# Approximate values from a learned model for materials that may not exist (not calculations)

With ML-r²SCAN, we obtain for Na₈P₂O (C2/m, #12) an effective mass of electrons of 0.19 mₑ.
Calculations on interstitial C in C8H14O4 (P1) with ML-HSE06 (remark: further charges may be stable) yield a (+/0) donor level above the valence band of 2.3 eV.